Within ML-r²SCAN with HSE06 band edges, F on O's site in Ca2Al2Hf2O9 [Pbcn] (remark: further charges may be stable) is found to have a trap level Et − Ev (+/0) of 5.70 eV.
Within ML-HSE06, a phosphorus-on-indium antisite (P_In) in tetragonal In2AsP [P-4m2] (remark: further charges may be stable) is found to have a trap level Et − Ev (+/0) of 0.85 eV.
Within ML-HSE06, a manganese interstitial (Mn_i) in rhombohedral MgMnTe2 [R-3m] (remark: further charges may be stable) is found to have a trap level Et − Ev (+/0) of 1.09 eV.
Copper-site palladium (Pd_Cu) in tetragonal Cu2AlBS4 [I-4] was studied in ML-DD-RSH-CAM (remark: further charges may be stable), where its trap level Et − Ev (+/0) equals 1.37 eV.
Within ML-DD-RSH-CAM, cadmium-site erbium (Er_Cd) in monoclinic Bi2CdO4 [P2_1/c] (remark: further charges may be stable; 4f levels left out) is found to have a trap level Et − Ev (+/0) of 3.80 eV.
Zinc-site cobalt (Co_Zn) in tetragonal Zn3BeS4 [I-42m] was studied in ML-r²SCAN with HSE06 band edges (remark: further charges may be stable), where its trap level Et − Ev (+/0) equals 0.28 eV.
Within ML-r²SCAN with HSE06 band edges, a mercury-on-zinc antisite (Hg_Zn) in rhombohedral Zn2HgBi2MoO9 [R-3m] (remark: further charges may be stable) is found to have a trap level Et − Ev (+/0) of 0.89 eV.
Within ML-r²SCAN with HSE06 band edges, zirconium-site ruthenium (Ru_Zr) in triclinic Mg4ZrN4 [P-1] (remark: further charges may be stable) is found to have a trap level Et − Ev (+/0) of 1.65 eV.
Within ML-HSE06, zinc-site vanadium in orthorhombic Sr2ZnO3 [Pnma] (remark: further charges may be stable) is found to have a trap level Et − Ev (+/0) of 3.82 eV.
A lead-on-sulfur antisite (Pb_S) in orthorhombic Si2Ag4Pb2S7O [I222] was studied in ML-r²SCAN with HSE06 band edges (remark: further charges may be stable), where its trap level Et − Ev (+/0) equals 0.68 eV.
F on S's site in KCuS [Pnma] was studied in ML-r²SCAN+rVV10 with HSE06 band edges (remark: further charges may be stable), where its trap level Et − Ev (+/0) equals 1.51 eV.
Silicon-site boron (B_Si) in monoclinic silicon(IV) sulfide [P2_1/c] was studied in ML-r²SCAN+rVV10 with HSE06 band edges (remark: further charges may be stable), where its trap level Et − Ev (+/0) equals 0.86 eV.